Crystal; Symmetry; Theory; Remark; ω_max(Γ) [cm⁻¹]
ZrBaY2O6; P21/c, no. 14; ML-DFT-HSE06; without LO-TO splitting; 718